# ML estimates (not first-principles results)

| Compound | Symmetry | Functional | C12 [GPa] |
|---|---|---|---|
| Ti4Sb3Te | Pm, monoclinic | ML-r2SCAN+rVV10 | 59 |